Surrogate-model predictions for known or invented materials

ML-DFT (r2SCAN) run on TcGeI6 [R3, No. 146] finished: ΔE_f = -0.24 eV/atom
ML-DFT (r2SCAN) run on Rb3Sr5ZnI15 [P21/c, No. 14] finished: estimated energy band gap = 3.65 eV
ML-r2SCAN+U run on Ba3Fe2O6 [C2/m, No. 12] finished: shear elastic modulus = 34.0 GPa
ML-r2SCAN+U and HSE06 run on Mg2VO4 [I41/amd, No. 141] finished: high-frequency dielectric constant = 3.54